## Pd₂KP₄ (I4/mmm)
ML-r²SCAN results
transverse wave speed cT: 2.63 km/s

## In₂Au₆Si (R3̄m)
ML-r²SCAN results
transverse wave speed cT: 1.26 km/s

## Ba3Sr3Ge4N8 (P21/c)
ML-r²SCAN results
transverse wave speed cT: 2.66 km/s

## Y7V6Sn3Pd3C5 (P4/mmm)
ML-r²SCAN results
transverse wave speed cT: 3.27 km/s

## SrB₂C₂ (I4/mcm)
ML-r²SCAN results
transverse wave speed cT: 5.22 km/s

## HfTa2Ag (P4mm)
ML-r²SCAN results
transverse wave speed cT: 2.00 km/s

## SnIn₂GeP₄ (Fmm2)
ML-r²SCAN results
transverse wave speed cT: 2.63 km/s

## Fe₃VNb₄ (P4/mmm)
ML-r²SCAN results
transverse wave speed cT: 2.59 km/s